Machine-learning estimates, not calculations

Calculations on cubic TiW(110) [bcc (110)]/tetragonal FeNi(101) with surrogate r²SCAN+rVV10 yield a work of interfacial separation of 4.81 J m-2.
With surrogate r²SCAN+rVV10, we obtain for orthorhombic SrCaSi(001)/tetragonal tin dioxide (100) a work of interfacial separation of 2.21 J m-2.
With surrogate r²SCAN+rVV10, we obtain for monoclinic Gd3BiO3(20-1)/trigonal praseodymium oxyselenide (0001) a work of interfacial separation of 1.28 J m-2.
With surrogate r²SCAN+rVV10, we obtain for I4/m Zr5Te4(110) on I4/mcm CuAl2(101) a work of interfacial separation of 1.11 J m-2.